Estimates for ideal, clean interfaces

- NbAs2 (20-1)/HfSiS (001) junction: estimated r²SCAN+rVV10 ideal work of separation 0.87 J/m2
- Ta2C (01-11)/hexagonal Co (10-10) junction: estimated r²SCAN+rVV10 ideal work of separation 3.95 J/m2
- Fddd TiSi2(111) on Fm-3m Cu(110): estimated r²SCAN+rVV10 ideal work of separation 2.87 J/m2
- KF (100)/HfPdSn (110) junction: estimated r²SCAN+rVV10 ideal work of separation 0.8 J/m2